Machine-learning estimates, not calculations

The +5 state of diffusing As interstitials in CaF2 (fluorite-type) was studied in surrogate r2SCAN, where its migration barrier equals 2.65 eV. The interstitial B atom carrying total charge +3 in Y2O3 (bixbyite) was studied in ML-predicted r2SCAN, where its diffusion barrier equals 2 eV. Ni migration by the vacancy mechanism in SiC (F-43m) (3C, on C's site, paired with a vacancy of C, charge +1) was studied in estimated r2SCAN, where its diffusion barrier equals 5.33 eV. Interstitial S diffusion in YF3 (Pnma) (orthorhombic, charge 0) was studied in surrogate HSE06, where its activation energy for migration equals 0.64 eV. Within ML-predicted r2SCAN, Ge on interstitial sites [+2] in BN (zinc-blende) is found to have a hopping barrier for long-range diffusion of 2.64 eV. Within ML-r2SCAN, Li migration by the interstitial mechanism in WS2 (P63/mmc) (bulk 2H, charge +1) is found to have a migration barrier of 0.6 eV. Within surrogate r2SCAN, Y_Ge bound to a nearest-neighbour Ge vacancy, q = 0 in germanium is found to have a migration barrier of 1.78 eV. Within surrogate r2SCAN, Ga migration by the interstitial mechanism in C (Fd-3m) (diamond-cubic, charge +3) is found to have a rate-limiting migration barrier of 2.43 eV.